Properties predicted by machine learning for real and hypothetical materials (not calculations):

1. triclinic C16H20FeN14S2 [P-1, No. 2]: ML-r2SCAN+rVV10 formation enthalpy 0.01 eV atom⁻¹
2. cubic NbInSr4O8 [P4_332, No. 212], (211)-oriented surface, from the bulk band edges: ML-HSE06 ionisation energy 5.55 eV